Pt2SrMgAs2 [P-3m1] was studied in ML-r2SCAN+rVV10, where its absorption of a small sphere in water (400 to 700 nm) equals 24.6 μm²/μm³.

Within ML-r²SCAN, Zn12W4Ba [Im-3] is found to have an absorption of a small sphere in water (400 to 700 nm) of 13.0 μm²/μm³.

CuAu5Ni2 [Pbam] was studied in ML-r²SCAN, where its absorption of a small sphere in water (400 to 700 nm) equals 19.8 μm²/μm³.

SnIr2P2 [C2/m] was studied in ML-r²SCAN, where its absorption of a small sphere in water (400 to 700 nm) equals 11.3 μm²/μm³.

Within ML-r²SCAN, Y2AsSe [Pmmn] is found to have an absorption of a small sphere in water (400 to 700 nm) of 7.69 μm²/μm³.

GaScY2 [P4/mmm] was studied in ML-r²SCAN, where its absorption of a small sphere in water (400 to 700 nm) equals 19.6 μm²/μm³.

IrPdNb3 [I4mm] was studied in ML-r²SCAN, where its absorption of a small sphere in water (400 to 700 nm) equals 10.6 μm²/μm³.

Within ML-r²SCAN, Sn3CuAu4 [Pmm2] is found to have an absorption of a small sphere in water (400 to 700 nm) of 12.2 μm²/μm³.

Within ML-r²SCAN, Pt2SnSb2 [I4/mmm] is found to have an absorption of a small sphere in water (400 to 700 nm) of 14.7 μm²/μm³.

Rh3BSb [P-1] was studied in ML-r²SCAN, where its absorption of a small sphere in water (400 to 700 nm) equals 14.6 μm²/μm³.

TiTa8 [I4/mmm] was studied in ML-r²SCAN, where its absorption of a small sphere in water (400 to 700 nm) equals 19.0 μm²/μm³.

Pd9OsTi5Y6Ca6 [R-3m] was studied in ML-r²SCAN, where its absorption of a small sphere in water (400 to 700 nm) equals 21.5 μm²/μm³.

Ru5V2ZrB2 [P4/mbm] was studied in ML-r²SCAN, where its absorption of a small sphere in water (400 to 700 nm) equals 7.19 μm²/μm³.

Within ML-r²SCAN, Sn3Ni4In3CaBa [F-43m] is found to have an absorption of a small sphere in water (400 to 700 nm) of 18.6 μm²/μm³.

Within ML-r²SCAN, Zr4AuIn [Cmmm] is found to have an absorption of a small sphere in water (400 to 700 nm) of 14.0 μm²/μm³.

Within ML-r²SCAN, FeBe3Sc6Se2 [C2/m] is found to have an absorption of a small sphere in water (400 to 700 nm) of 18.7 μm²/μm³.

Ba8Cu7PtRh3 [Immm] was studied in ML-r²SCAN, where its absorption of a small sphere in water (400 to 700 nm) equals 19.2 μm²/μm³.

Sr4Rh7Ge6 [R-3m] was studied in ML-r²SCAN, where its absorption of a small sphere in water (400 to 700 nm) equals 20.4 μm²/μm³.

Within ML-r²SCAN, Pt3Ir [P-6m2] is found to have an absorption of a small sphere in water (400 to 700 nm) of 10.4 μm²/μm³.

Within ML-r²SCAN, Ga2ZnIr4Sc [P4/mmm] is found to have an absorption of a small sphere in water (400 to 700 nm) of 11.3 μm²/μm³.

Within ML-r²SCAN, AgFe2LiAs2 [P4/nmm] is found to have an absorption of a small sphere in water (400 to 700 nm) of 15.1 μm²/μm³.

Within ML-r2SCAN+rVV10, Sr6Sb2OBr [Fm-3m] is found to have an absorption of a small sphere in water (400 to 700 nm) of 6.95 μm²/μm³.

In3LiRh4 [P4/mmm] was studied in ML-r²SCAN, where its absorption of a small sphere in water (400 to 700 nm) equals 19.4 μm²/μm³.

Within ML-r²SCAN, ZnPt6Ti [P4/mmm] is found to have an absorption of a small sphere in water (400 to 700 nm) of 8.13 μm²/μm³.

Rh4Au5Cu [C2/m] was studied in ML-r²SCAN, where its absorption of a small sphere in water (400 to 700 nm) equals 15.0 μm²/μm³.

Within ML-r²SCAN, AlY3C3 [Pmma] is found to have an absorption of a small sphere in water (400 to 700 nm) of 19.6 μm²/μm³.

Within ML-r²SCAN, BaSiPPdPt [I-4m2] is found to have an absorption of a small sphere in water (400 to 700 nm) of 23.3 μm²/μm³.

Within ML-r²SCAN, Fe4In6V4Ta [P3m1] is found to have an absorption of a small sphere in water (400 to 700 nm) of 11.7 μm²/μm³.

Within ML-r²SCAN, GaZrRu2 [P4/mmm] is found to have an absorption of a small sphere in water (400 to 700 nm) of 8.37 μm²/μm³.

Within ML-r²SCAN, Sr7Sn14Pt5Rh8 [P1] is found to have an absorption of a small sphere in water (400 to 700 nm) of 22.8 μm²/μm³.

PtAu2Ga7 [P3m1] was studied in ML-r²SCAN, where its absorption of a small sphere in water (400 to 700 nm) equals 12.5 μm²/μm³.

GaScSi [P-6m2] was studied in ML-r²SCAN, where its absorption of a small sphere in water (400 to 700 nm) equals 13.2 μm²/μm³.